Calculated results with some random noise added

Q: What does approximate HSE06 give for the Zr-on-Al substitution and Ca occupying one Al site on neighbouring sites in wurtzite AlN?
A: The binding energy of the pair in charge state +1 is 0.06 eV.

Q: What does approximate HSE06 give for Si replacing a B atom paired with a V_N vacancy in cubic BN (remark: v_N can rearrange into a lower defect)?
A: The pair binding energy at total charge -2 is 7.47 eV.

Q: What does approximate HSE06 give for a complex of Cd replacing an In atom and substitutional Si on the In sublattice in zinc-blende InP?
A: The complex binding energy with E_F at the valence band's top is 0.5 eV.

Task: estimate the approximate HSE06 result for indium on the hafnium site next to tin in place of one hafnium atom in monoclinic HfO2.
Answer: binding energy, neutral complex from neutral partners 0.17 eV

Task: estimate the approximate HSE06 result for a complex of a vanadium atom occupying a silicon lattice site and a vacant carbon site in 4H-silicon carbide (P6<sub>3</sub>mc).
Answer: binding energy (positive if they attract) (vanadium_Si(-1) + v_C(-1) → vanadium_Si–v_C(-2)) 2.71 eV

Q: What does approximate HSE06 give for Au substituting for Si as a nearest neighbour of the In_Si substitutional defect in diamond cubic Si?
A: The binding energy (positive if they attract) (Au_Si(-1) + In_Si(-1) → Au_Si–In_Si(-2)) is 0.65 eV.

Q: What does approximate HSE06 give for the Si_Ga-H_i pair in zinc-blende GaAs (F-43m)?
A: The fixed-charge binding energy for Si_Ga(+1) + H_i(+1) → Si_Ga–H_i(+2) is -0.52 eV.

Q: What does approximate HSE06 give for a nearest-neighbor pair of a missing Te atom and Ag substituting for Cd in zinc-blende CdTe (F-43m)?
A: The reaction energy gain for Ag_Cd(-1) + v_Te(0) → Ag_Cd–v_Te(-1) is 0.41 eV.